Estimates for ideal, clean interfaces

| Compound | Theory | Remark | Work of separation W_sep [J/m²] |
|---|---|---|---|
| P63/mmc Ti3AlC2(0001) on Pm-3m ThTe(110) | ML-estimated r2SCAN+rVV10 | - | 2.62 |
| B2 TmTl (110) on top of cubic K2Se (110) | ML-estimated r2SCAN+rVV10 | this method failed a lab check: work of separation | 0.9 |
| rhombohedral Ti2O3 (0001) on top of cubic Fe (111) | ML-estimated r2SCAN+rVV10 | - | 2 |
| Pm-3m SrHg(100) on Pa-3 RuS2(100) | ML-estimated r2SCAN+rVV10 | this method failed a lab check: work of separation | 1.84 |